Surrogate-model predictions

With ML-r2SCAN, we obtain for interstitial Cu in the -1 charge state in HfO2 (Pca21) (polar orthorhombic) a migration enthalpy of 1.11 eV. Calculations on N on Si moving with a neighbouring V_Si [-1] in SiC (P63mc) (4H) with ML-estimated HSE06 yield a kinetic barrier to long-range diffusion of 6.77 eV. Calculations on the Be_Zr-Cu_i pair in monoclinic ZrO2 (P21/c) with ML-HSE06 (remark: shallow levels aren't counted) yield a transition level above valence band (0/-1) of 3.04 eV. With surrogate HSE06, we obtain for Mn at a Ga site next to a Li atom at an interstitial site in β-Ga2O3 an energy lowering upon pairing, Mn_Ga(+1) + Li_i(+1) → Mn_Ga–Li_i(+2) of -0.34 eV.